Estimates for ideal, clean interfaces

Compound & Method & Remark & Interfacial work of separation [J/m^2] \\
\hline
MgO(100)/TaRuSb(110) junction & surrogate r2SCAN+rVV10 & - & 1 \\
Na$_2$Te(111)/ErNiSb(110) junction & surrogate r2SCAN+rVV10 & - & 0.6 \\
Sc(0001)/HfO$_2$(210) (polar orthorhombic hafnia type) interface & surrogate r2SCAN+rVV10 & this method failed a lab check: a work of adhesion's change between two substrates & 2.2 \\
Ru(0001)/Si-terminated W5Si3-type W$_5$Si$_3$(110) interface & surrogate r2SCAN+rVV10 & this method has passed no lab check, and failed one on pairs that react & 4.4 \\
CuGaTe$_2$(110)/LiAlSi(110) junction & surrogate r2SCAN+rVV10 & - & 1.4 \\
Co$_2$MnSi(110)/LaRhO$_3$(001) junction & surrogate r2SCAN+rVV10 & this method failed a lab check: work of separation & 2.8 \\
R-3 NaBiO3(0001) on R-3c GaF3(0001) & surrogate r2SCAN+rVV10 & - & 0.4 \\
Pm-3m TiIr3(110) on Fd-3m NdPt2(110) & surrogate r2SCAN+rVV10 & - & 4.6 \\
Th(100)/SrSe(100) junction & surrogate r2SCAN+rVV10 & this method failed a lab check: work of separation & 0.7 \\
TiAl(101)/TaN(10$\bar{1}$0) (tungsten carbide type) interface & surrogate r2SCAN+rVV10 & this method has passed no lab check, and failed one on pairs that react & 3 \\
TaN(10$\bar{1}$0) (P$\bar{6}$2m)/CaHBr(001) junction & surrogate r2SCAN+rVV10 & this method failed a lab check: work of separation & 0.4 \\
TaSi$_2$(10$\bar{1}$1)/TiSi(110) junction & surrogate r2SCAN+rVV10 & - & 3.3 \\